formula; space group; theory; lowest photon energy with direct absorption coefficient α_dir ≥ 1 μm⁻¹ [eV]
triclinic Si8H8F3Sb3O4S2; P-1; ML-r2SCAN+rVV10 shifted to the HSE06 gap; 2.93